Machine-learning estimates, not calculations

A defect pair of chromium at an interstitial site and an indium substitutional on gallium in hexagonal gallium nitride was studied in surrogate HSE06 hybrid DFT, where its E$_{bind}$ ((In$_\text{Ga}$–Cr$_\text{i}$)$^{0}$ from In$_\text{Ga}^{0}$ + Cr$_\text{i}^{0}$, isolated defects minus complex) equals 0.13 eV.

A defect pair of a tungsten substitutional on hafnium and a titanium substitutional on hafnium in monoclinic hafnium oxide [P2$_1$/c, no. 14] was studied in surrogate HSE06 hybrid DFT (remark: shallow levels aren't counted), where its (2-/1-) thermodynamic transition level above the valence band edge equals 5.08 eV.

Within estimated HSE06 hybrid DFT, F on Si's site next to interstitial C in diamond cubic Si [Fd-3m] is found to have an E$_{bind}$ (Fermi energy at mid-gap, isolated defects minus complex) of 3.3 eV.

A defect pair of a tin substitutional on aluminum and a nitrogen substitutional on oxygen in alpha-alumina was studied in ML-HSE06 hybrid DFT, where its E$_{bind}$ (Fermi energy at mid-gap, isolated defects minus complex) equals 1.25 eV.

Within surrogate HSE06 hybrid DFT, a defect pair of carbon at an interstitial site and a magnesium substitutional on zinc in zinc telluride [F$\bar{4}$3m, no. 216] (remark: shallow levels aren't counted) is found to have a (0/1+) thermodynamic transition level above the valence band edge of 0.31 eV.

A defect pair of nickel at an interstitial site and an arsenic substitutional in germanium-I was studied in ML-HSE06 hybrid DFT, where its E$_{bind}$ ((As$_\text{Ge}$–Ni$_\text{i}$)$^{1+}$ from As$_\text{Ge}^{1+}$ + Ni$_\text{i}^{0}$, isolated defects minus complex) equals -0.01 eV.

Within ML-estimated HSE06 hybrid DFT, a defect pair of copper at an interstitial site and a sulfur substitutional on nitrogen in h-boron nitride (remark: shallow levels aren't counted) is found to have a (0/1+) thermodynamic transition level above the valence band edge of 2.84 eV.